Surrogate-model predictions

Pt(111) on SiC(10−10) (4H structure) was studied in ML-r2SCAN+rVV10 (remark: this method failed its lab check), where its ideal work of separation equals 3.83 J/m².
MgAg(100) deposited on MgTe₂(100) was studied in ML-r2SCAN+rVV10 (remark: this method failed a lab check: work of separation), where its ideal work of separation equals 1.49 J/m².
Within ML-r2SCAN+rVV10, NiSi(111) deposited on K₂HgO₂(110) (remark: this method failed a lab check: work of separation) is found to have an ideal work of separation of 1.24 J/m².
Within ML-r2SCAN+rVV10, In(001) deposited on Na₂HgO₂(110) (remark: this method failed a lab check: work of separation) is found to have an ideal work of separation of 0.56 J/m².
R-3m RbErS2(0001) on P-1 Bi4O7(010) was studied in ML-r2SCAN+rVV10, where its ideal work of separation equals 0.94 J/m².
Within ML-r2SCAN+rVV10, hexagonal MoTe₂(0001) deposited on FeSe₂(101) is found to have an ideal work of separation of 0.4 J/m².
P42/nmc Nb4O5(100) on R-3 Y6WO12(01-12) was studied in ML-r2SCAN+rVV10 (remark: this method failed a lab check: work of separation), where its ideal work of separation equals 2.13 J/m².
Within ML-r2SCAN+rVV10, ZrMo₂(100) deposited on PrAlO₃(011̄2) (remark: this method failed a lab check: work of separation) is found to have an ideal work of separation of 2.59 J/m².
Within ML-r2SCAN+rVV10, TaB₂(101̄2) deposited on SrMg(110) is found to have an ideal work of separation of 2.32 J/m².
Within ML-r2SCAN+rVV10, TaP(001) deposited on Cu(111) is found to have an ideal work of separation of 4.31 J/m².
Within ML-r2SCAN+rVV10, NbGa₃(101) deposited on PdHg(101) is found to have an ideal work of separation of 2.4 J/m².
Within ML-r2SCAN+rVV10, Ir₂Si(001) deposited on Ta₃N₅(001) (remark: this method failed a lab check: work of separation) is found to have an ideal work of separation of 2.38 J/m².
Within ML-r2SCAN+rVV10, P21/c MoO2(100) on I4/mmm TiGa3(001) is found to have an ideal work of separation of 2.45 J/m².
Within ML-r2SCAN+rVV10, Ta(111) deposited on YSF(0001) (remark: this method failed a lab check: work of separation) is found to have an ideal work of separation of 1.41 J/m².
Within ML-r2SCAN+rVV10, Au₂O₃(110) deposited on NaCl(110) is found to have an ideal work of separation of 1.28 J/m².
the Pb(111)/Si₂N₂O(010) interface was studied in ML-r2SCAN+rVV10 (remark: this method failed its lab check), where its ideal work of separation equals 0.82 J/m².